β-AlInxGa1−xO3 (x = 0.5)/β-(AlxGa1−x)2O3 (x = 0.75) heterojunction on β-Al0.25Ga1.75O3(010) by an ML model of a dielectric-dependent hybrid+SOC (remark: this method failed a lab check) → conduction band step from the first layer to the second layer 1.51 eV
NbTi on an a-ZrO2 substrate by ML-r²SCAN (remark: a learned potential made the glass; this method failed a lab check) → Φm,eff 3.83 eV
InxAl1−xSb (x = 0.0625)/In0.25Al0.5Ga0.25Sb heterojunction on InAs(110) by ML-HSE06+SOC (remark: this method failed a lab check) → valence band step from the second layer to the first layer -0.25 eV
Cs2 F1 La1 Nb2 O7 (#123) by an ML model of an optimally tuned hybrid with spin-orbit coupling → predicted energy gap 3.88 eV